Predictions of a model fitted to DFT for possibly hypothetical materials (not simulated directly).

Within ML-r2SCAN+rVV10, the (10-14) surface plane of BaGa2Sb2O7 [R32, #155] is found to have a surface energy σ of 0.8 J/m2.

F vacancy (V_F) diffusion in Ra5Sb3F [I4/mcm, #140] (ion charge: -1, path: the easiest) was studied in ML-HSE06 on a learned potential's paths, where its activation energy for migration equals 2.0 eV.

Within ML-r2SCAN, Cr and Ge on each other's sites in Cr2GeO5 [P-1] (charge: 0) is found to have a total energy change on exchanging the positions of two nearby atoms of 1.9 eV.

The (100) surface of CsRhF4 [P4/nmm] (from the bulk band edges) was studied in ML-r2SCAN+U, where its valence band maximum below the vacuum level equals 5.9 eV.